Estimates for ideal, clean interfaces

At the surrogate r2SCAN+rVV10 level, Cd(0001) on LaScO3(001) (orthorhombic perovskite structure) (remark: this method failed a lab check: a work of adhesion's change between two substrates) shows an interfacial work of separation of 0.61 J/m^2.
According to surrogate r2SCAN+rVV10, R-3m KDyS2(10-14) on Fd-3m ZnCr2O4(100) has an interfacial work of separation of 1.4 J/m^2.
At the surrogate r2SCAN+rVV10 level, orthorhombic PdF$_{4}$(100)/cubic Ge(100) shows an interfacial work of separation of 3.9 J/m^2.
At the surrogate r2SCAN+rVV10 level, bcc Nb(110)/monoclinic MgV$_{2}$O$_{6}$(10-1) (remark: this method failed a lab check: work of separation) shows an interfacial work of separation of 3.13 J/m^2.